Predictions of a model fitted to DFT for materials that may not exist.

## tetragonal Pd12CuAu3 in P4/mmm
ML-r2SCAN results
elastic constant C44: 72.7 GPa

## rhombohedral AlMgIn2Au4 in R-3m
ML-r2SCAN results
imaginary part of the dielectric constant due to interband transitions at 2 eV: 19.6

## rhombohedral Y9In5S21 in R3
ML-r2SCAN results
non-SOC r2SCAN band gap: 2.29 eV

## monoclinic Si2BIr8Se in C2
ML-r2SCAN results
saturation magnetization: 0.017 T